ML estimates for real and hypothetical materials (not first-principles results).

ML-DFT-r2SCAN run on CoPdIr (Imma) finished: lowest plasmon = 17.6 eV
ML-DFT-r2SCAN run on InPtCuAl (F-43m) finished: states at the Fermi level = 0.227 per eV per atom
ML-DFT-HSE06 run on La6Sn2NF (Fm-3m) finished: predicted band gap with spin-orbit coupling = 0.00 eV
ML-r²SCAN+rVV10 shifted to the HSE06 gap run on Rb2MgGeSe4 (I-42m) finished: birefringence at long wavelengths = 0.141
ML-DFT-r2SCAN run on MgBi2O6 (P-31m) finished: cohesive energy = 3.84 eV/atom
ML-DFT-r2SCAN run on Ba10Y10Sn3Te6P3 (P-4m2) finished: mean sound speed = 2.42 km/s
ML-DFT-r2SCAN run on Mn2Si6Ni3B3 (C222) finished: bulk over shear modulus = 1.60
ML-r²SCAN and r²SCAN+rVV10 run on BaY2Se4 (Pnma) finished: refractive index = 2.47